These calculated values have been blurred a little, so none is exact.

The short answer is that the approximate r2SCAN+rVV10 with HSE06 band edges ΦBn for perovskite Ti3AlC (100) on top of tetragonal AgIn5Se8 (001) (remark: this method failed a lab check: a barrier's change between two metals on one substrate) is about 1.04 eV.
With the approximate HSE06 functional, the binding energy ((Va_Si–O_i)⁻² from Va_Si⁻² + O_i⁰, isolated defects minus complex) for a pair made of an oxygen interstitial and a vacant silicon site in beta-trisilicon tetranitride (remark: v_Si–O_i(-2) can rearrange into a lower defect; v_Si–O_i can rearrange into a lower defect; v_Si can rearrange into a lower defect) works out to about 1.85 eV.
Next is a pair made of oxygen substituting for nitrogen and carbon substituting for boron in h-boron nitride, where approximate HSE06 puts the (+2/+1) CTL below the CBM at 3.91 eV.
Result for diffusion of the Ga_In-Va_In complex in bixbyite diindium trioxide (Ia-3, #206, triply negative), approximate HSE06 level, highest solute-jump saddle-point energy Esp: about 1.38 eV.
In this work, the segregation energy from bulk Si for the Si0.75Ge0.25/Si(001) heterostructure with an interfacial Ge or Si atom replaced by Se (2D concentration of 1.69×10¹⁴ atoms per cm²) (remark: the alloy is an ordered stand-in) at the approximate HSE06 level is about -0.04 eV.
Entry for Si0.625Ge0.375/Si0.9375Ge0.0625 on Si(110): approximate HSE06+SOC CBO (Si0.9375Ge0.0625 − Si0.625Ge0.375) = about -0.03 eV.
Turning to WSeTe on Mo0.5W0.5Se2 (remark: this method failed a lab check: barrier for holes), the approximate r2SCAN+rVV10 with HSE06 band edges VBO (Mo0.5W0.5Se2 − WSeTe) amounts to about -1.0 eV.
If you need the CBO (ZnSe0.75Te0.25 − Ge0.96875Sn0.03125) for the Ge0.96875Sn0.03125/ZnSe0.75Te0.25 heterojunction, coherently strained to (110)-oriented GaAs (remark: this method failed a lab check: barrier for electrons), approximate HSE06+SOC gives 0.28 eV.
The approximate r2SCAN value of the energy on the Si site in the first atomic layer of Si0.75Ge0.25 relative to the main interface site for the Si0.75Ge0.25/Si(001) heterostructure with an interfacial Ge or Si atom replaced by Tl (2D concentration of 1.69×10¹⁴ atoms per cm²) (remark: the alloy is an ordered stand-in) is 0.00 eV.
For molybdenum interstitial migration in corundum aluminum(III) oxide (R-3c, #167, triply positive, unpaired electrons: 3) (remark: 1 of the search's elastic bands or relaxations gave no result, which could hide a lower path), the migration barrier height along [0 0 1] at the approximate HSE06 level of theory is about 4.0 eV.
The 3D migration energy Em (upper bound) that approximate r2SCAN assigns to indium interstitial migration in rutile tin(IV) oxide (P42/mnm, #136, triply positive) is 1.4 eV.
